Machine-learning estimates, not calculations

At the ML-HSE06 level, a vacancy of O next to interstitial Fe in monoclinic HfO2 (space group P21/c) shows a neutral complex dissociation energy of 1 eV.

At the estimated HSE06 level, Ba on Ga's site next to interstitial Be in wurtzite GaN shows a binding energy (positive if they attract) (between neutral defects) of 3.83 eV.

At the ML-estimated HSE06 level, a nearest-neighbor pair of a vacant In site and C in place of one In atom in c-In2O3 shows a stabilization energy of the pair in C_In(+1) + v_In(-1) → C_In–v_In(0) of 1.64 eV.

At the ML-HSE06 level, one As atom in place of a host Al atom next to the O_i defect in α-Al2O3 (space group R-3c) shows a binding energy with the Fermi level at the conduction band's bottom of -0.32 eV.